Approximate values from a learned model for known or invented materials (not calculations)

tetragonal Y₂Sc₂Ga₅FeIr₂Pd₂ [P4/mmm] by ML-r2SCAN meta-GGA => ρλ 22.5 ×10⁻¹⁶ Ω m²
triclinic Co₅Nb₄Ir [P1] by ML-r2SCAN meta-GGA => ρλ 25.0 ×10⁻¹⁶ Ω m²
orthorhombic Mg₂Sn₂In [Immm] by ML-r2SCAN meta-GGA => ρλ 11.3 ×10⁻¹⁶ Ω m²
tetragonal Fe₉Ni₂IrPt [I4/mmm] by ML-r2SCAN meta-GGA => ρλ 10.9 ×10⁻¹⁶ Ω m²
tetragonal Y₃MgCu [I4̄m2] by ML-r2SCAN meta-GGA => ρλ 29.3 ×10⁻¹⁶ Ω m²
hexagonal DyRhGe [P6̄2m] by ML-r2SCAN meta-GGA => ρλ 18.9 ×10⁻¹⁶ Ω m²
hexagonal Hf₃Zr₃PtSn₂ [P6̄2m] by ML-r2SCAN meta-GGA => ρλ 15.4 ×10⁻¹⁶ Ω m²
hexagonal YPt₆Ge₄ [P6̄m2] by ML-r2SCAN meta-GGA => ρλ 22.5 ×10⁻¹⁶ Ω m²
tetragonal Al₂In₅Ni₆Ag [P4/nbm] by ML-r2SCAN meta-GGA => ρλ 11.8 ×10⁻¹⁶ Ω m²
TaCuGe [P-6m2] by ML-r2SCAN meta-GGA => ρλ 67 ×10⁻¹⁶ Ω m²
cubic PtInFe [F4̄3m] by ML-r2SCAN meta-GGA => ρλ 11.0 ×10⁻¹⁶ Ω m²
La2Y3Al4CoBiPt3 [R3m] by ML-r2SCAN meta-GGA => ρλ 33.1 ×10⁻¹⁶ Ω m²
Lu4Bi3 [I-43d] by ML-r2SCAN meta-GGA => ρλ 41.7 ×10⁻¹⁶ Ω m²
tetragonal Cr₂MnAl [I4/mmm] by ML-r2SCAN meta-GGA => ρλ 19.3 ×10⁻¹⁶ Ω m²
monoclinic Zr₂NiZnCu [P2₁/m] by ML-r2SCAN meta-GGA => ρλ 18.5 ×10⁻¹⁶ Ω m²
BaYNiO4 [P-1] by ML-r2SCAN+U => ρλ 123 ×10⁻¹⁶ Ω m²
trigonal Zr₁₀GeAs₆ [P3̄1m] by ML-r2SCAN meta-GGA => ρλ 28.9 ×10⁻¹⁶ Ω m²
monoclinic CaPt₆In₆ [P2₁] by ML-r2SCAN meta-GGA => ρλ 22.8 ×10⁻¹⁶ Ω m²
monoclinic SrIrAl₁₁ [C2/m] by ML-r2SCAN meta-GGA => ρλ 13.6 ×10⁻¹⁶ Ω m²
rhombohedral PtPdZn₆ [R3̄m] by ML-r2SCAN meta-GGA => ρλ 9.1 ×10⁻¹⁶ Ω m²
tetragonal Pt₂NiV [P4/mmm] by ML-r2SCAN meta-GGA => ρλ 9.6 ×10⁻¹⁶ Ω m²
orthorhombic MgCu₅Ir₆ [Immm] by ML-r2SCAN meta-GGA => ρλ 10.0 ×10⁻¹⁶ Ω m²
MoMnAs2 [P21/m] by ML-r2SCAN meta-GGA => ρλ 32.6 ×10⁻¹⁶ Ω m²
In6Cu5As10Pd15Au4 [P6/mmm] by ML-r2SCAN meta-GGA => ρλ 21.5 ×10⁻¹⁶ Ω m²
triclinic Sr₄V₄ZnFe₄CuIr₆ [P1] by ML-r2SCAN meta-GGA => ρλ 38.2 ×10⁻¹⁶ Ω m²
monoclinic Nb₅Ga₂Co₅Ag₃ [P2/m] by ML-r2SCAN meta-GGA => ρλ 25.6 ×10⁻¹⁶ Ω m²
tetragonal Ta₆V₅Zn₃Ga₄Ni [P4₂/nnm] by ML-r2SCAN meta-GGA => ρλ 27.5 ×10⁻¹⁶ Ω m²
orthorhombic Ca₃Ag₈Ga₃ [Immm] by ML-r2SCAN meta-GGA => ρλ 16.2 ×10⁻¹⁶ Ω m²
cubic SrRhSi [P2₁3] by ML-r2SCAN meta-GGA => ρλ 17.6 ×10⁻¹⁶ Ω m²
monoclinic Ag₆Sc₅ [C2/m] by ML-r2SCAN meta-GGA => ρλ 21.2 ×10⁻¹⁶ Ω m²
CaCuPd [P-6m2] by ML-r2SCAN meta-GGA => ρλ 14.8 ×10⁻¹⁶ Ω m²
ScZr3Ru4 [Pmmm] by ML-r2SCAN meta-GGA => ρλ 16.3 ×10⁻¹⁶ Ω m²